Calculated results with some random noise added

monoclinic hafnium dioxide, complex formed by an interstitial H atom and La replacing Hf | approximate hybrid DFT (HSE06) | binding energy (positive if they attract) (La_Hf(-1) + H_i(-1) → La_Hf–H_i(-2)) 0.07 eV